# Surrogate-model predictions for possibly hypothetical materials

crystal, method, remark, result
As15S36Si7Te42 glass, ML-r2SCAN+D3, a learned potential made the glass, estimated gap without tail states 1.29 eV
"SiSrTiOxNy glass (Si:Sr:Ti = 48:46:6, O:N = 67:33)", ML-r2SCAN, a learned potential made the glass, estimated gap with tail states 2.64 eV